Machine-learning estimates, not calculations

When a CsCl-type NdZn(110)/monoclinic Pd7Se2(10-1) junction is calculated with ML-r²SCAN+rVV10, the work of separation W_sep is 3.2 J m⁻².
When a cubic ScPt(110)/fluorite CaF2(111) junction is calculated with ML-r²SCAN+rVV10 (remark: this method failed a lab check: work of separation), the work of separation W_sep is 0.9 J m⁻².